ML-HSE predicts that PtAl$_{5}$Y$_{3}$K$_{2}$S$_{14}$(112) in Cmcm, no. 63 (from the bulk band edges) has an ionization energy of 5.97 eV.
ML-r²SCAN+rVV10 gives C$_{8}$H$_{18}$N$_{3}$S$_{3}$V in P2$_{1}$, no. 4 an average electron effective mass of 19.2 m0.
ML-r²SCAN predicts that a-Ti$_{0.75}$Si$_{0.25}$ (remark: a learned potential made the glass) has a DC dielectric constant of 17.7.
ML-r²SCAN+rVV10 with HSE06 band edges gives the 1L HfSe$_{2}$/V(110) interface (remark: this method failed a lab check) a Schottky barrier Φ$_{n}$ of 0.27 eV.
ML-r²SCAN+rVV10 with HSE06 band edges predicts that a NaBr(110) [Fm$\bar{3}$m]/SrHfO$_{3}$(001) [Pnma] heterostructure has a valence band lineup (NaBr measured from SrHfO$_{3}$) of -0.34 eV.
ML-r²SCAN predicts that TiHf$_{2}$P(010) in Cmmm, no. 65 has a γ$_{surf}$ of 2.09 J/m2.
ML-r²SCAN+rVV10 with HSE06 band edges predicts that a GaN(110) [F$\bar{4}$3m]/Cs$_{2}$O(0001) [R$\bar{3}$m] heterostructure has a valence band lineup (GaN measured from Cs$_{2}$O) of -2.25 eV.
ML-HSE predicts that InNbTa$_{2}$LiCl$_{9}$ in P$\bar{1}$, no. 2 has a predicted bandgap of 1.44 eV.